ML estimates

| Compound | Symmetry | System | Functional | γ_surf [J/m²] |
|---|---|---|---|---|
| Hf-Zr-Tl-Sn compound HfZr9Tl3Sn | Pm-3m | (110) facet | ML-r²SCAN | 1.68 |
| Rb3Y3PuS8 (rubidium yttrium plutonium sulfide) | R-3m | (10-17) facet | ML-r2SCAN+rVV10 | 0.56 |
| CuPd | P4/mmm | (110) surface | ML-r²SCAN | 1.69 |
| Ba4SrMo3O12 (barium strontium molybdenum oxide) | Immm | (100) facet | ML-r2SCAN+U | 0.96 |
| ScOsO (scandium osmium oxide) | P4/nmm | (001) facet | ML-r2SCAN+rVV10 | 1.30 |
| Y2GaP (yttrium gallium phosphide) | Cmcm | (101) facet | ML-r²SCAN | 0.98 |
| (20-1) Zn2HgSnTe3O surface | Cm | - | ML-r2SCAN+rVV10 | 0.34 |
| ZrPdSi (zirconium palladium silicide) | Pnma | (101) facet | ML-r²SCAN | 2.15 |
| MnCoGe (manganese cobalt germanide) | R3m | (10-14) facet | ML-r²SCAN | 1.36 |
| C2H4CuN8O2 | P-1 | (010) surface | ML-r2SCAN+rVV10 | 0.24 |
| RbHf5N6 | R-3m | (11-20) surface | ML-r2SCAN+rVV10 | 1.78 |
| Cu-Au-Al compound Cu2Au8Al | C2/m | (201) facet | ML-r²SCAN | 1.00 |
| Zr5Al13Ge2 (zirconium aluminum germanide) | I4/m | (001) facet | ML-r²SCAN | 1.61 |
| Mn8MoOsBr12 | R-3c | (11-23) surface | ML-r2SCAN+rVV10 | 0.33 |
| GaTi5As4 (gallium titanium arsenide) | Fddd | (010) facet | ML-PBEsol | 1.26 |
| Hg4SeTe3 | R3m | (01-15) surface | ML-r²SCAN | 0.18 |
| CaPd2Si2 | P4/mmm | (110) surface | ML-r²SCAN | 1.22 |
| (0001) Ce2CS2 surface | P-3m1 | - | ML-r²SCAN | 0.21 |
| CdH6C25N24 | I41/amd | (111) surface | ML-r2SCAN+rVV10 | 0.18 |
| (11-21) Zr2B3C surface | P6/mmm | - | ML-r²SCAN | 2.59 |
| Rb2TiF6 (rubidium titanium fluoride) | P-3m1 | (20-21) facet | ML-r2SCAN+U+rVV10 | 0.30 |
| Zr4Ti9Be12Nb2 | P1 | (1-11) surface | ML-r²SCAN | 2.29 |
| Zr6IrSb (zirconium iridium antimonide) | Pm-3 | (321) facet | ML-r²SCAN | 1.65 |
| Rh-Pt-Cu compound RhPt2Cu | Cmmm | (010) facet | ML-r²SCAN | 2.02 |